formula, space group, theory, surface energy [J/m²]
Sr4Ca4Mn3Ge5O24(012) surface, P1, ML-DFT (r2SCAN), 1.29
BiGeTe3(10-11) surface, R-3, ML-DFT (r2SCAN), 0.22
Ca3La3Pt4(102) surface, Amm2, ML-r2SCAN+rVV10, 0.98
Mn3FeN3(0001) surface, P6_3/mmc, ML-DFT (PBEsol), 1.84
BaPdAgSn2(101) surface, P4/nmm, ML-DFT (r2SCAN), 0.77
ScMnC2(111) surface, P4/nmm, ML-DFT (r2SCAN), 1.46
TaCoGe(100) surface, Pnma, ML-DFT (r2SCAN), 2.70
SrRh2P4(312) surface, I4/mmm, ML-DFT (r2SCAN), 0.77